Estimated by a model fitted to DFT

ML-estimated HSE06 predicts that substitutional Lu on the Hf site directly beside one B atom in place of a host Hf atom in monoclinic HfO2 (remark: shallow levels aren't counted) has a transition level above valence band (-2/-3) of 5.5 eV.
estimated HSE06 gives Cd on the Al sublattice with the Zr_Al substitutional defect as its nearest neighbour in alpha-Al2O3 an energy released by the reaction Cd_Al(0) + Zr_Al(+1) → Cd_Al–Zr_Al(+1) of 0.27 eV.
estimated HSE06 predicts that the nearest-neighbour pair of Al on the Si sublattice and F on the Si sublattice in 4H-SiC has a binding energy (attraction positive) for Al_Si(-1) + F_Si(+1) → Al_Si–F_Si(0) of 0.89 eV.